Cu2PtSr8 (C2/m)
functional: ML-r2SCAN+rVV10
predicted energy band gap: 0.0 eV

β-AlGaO3/β-AlGa0.75In0.25O3 (substrate: β-AlIn0.25Ga0.75O3(010))
functional: an ML model of a dielectric-dependent hybrid + SOC
remark: this method failed a lab check
valence band offset Ev(β-AlGaO3) − Ev(β-AlIn0.25Ga0.75O3): 0.1 eV

TiNi2Ga/ZnO (10-10) contact
functional: ML-r2SCAN with HSE06 band edges
remark: this method failed a lab check
electron Schottky barrier: -0.2 eV

Rb3Gd2Br9 (P-3m1), interstitial Br, in the growth that favours it most
functional: ML-r2SCAN+rVV10 with HSE06 band edges
remark: further charges may be stable
midgap formation energy: 0.8 eV

Bi0.36Ba0.35Pb0.29O1.18 glass
functional: ML-r2SCAN with HSE06's shift
remark: a learned potential made the glass; this method failed a lab check
predicted Tauc gap: 2.8 eV

Nd2ZrO5 (Pnma), (310) surface
functional: ML-DFT (r2SCAN)
surface energy per unit area: 1.0 J m-2

FeRuTi4 (Amm2)
functional: ML-DFT (r2SCAN)
incompressibility: 150 GPa

HgGa2Te4 (mercury gallium telluride) (I-4), temperature: 300
functional: ML-DFT (r2SCAN)
Tr(κL)/3 of the isotopically pure material at 300 K (BTE, r2SCAN functional): 1.9 W/(m·K)

silicon lanthanum titanium oxynitride glass (La/(Si+La+Ti) = 0.44, Ti/(Si+La+Ti) = 0.11, N/(N+O) = 0.37)
functional: ML-DFT (r2SCAN)
remark: a learned potential made the glass
predicted energy gap including band tails: 2.6 eV

aluminum hafnium oxynitride glass (Hf/(Al+Hf) = 0.27, N/(N+O) = 0.4)
functional: ML-r2SCAN+rVV10
remark: a learned potential made the glass
ρ: 5.4 g/cm³

GaRhSc4 (I41/amd)
functional: ML-DFT (r2SCAN)
E_form: -0.6 eV/atom

Mg2Si3Yb3 (Cmcm)
functional: ML-DFT (r2SCAN)
remark: without LO-TO splitting
ω_max(Γ): 377 1/cm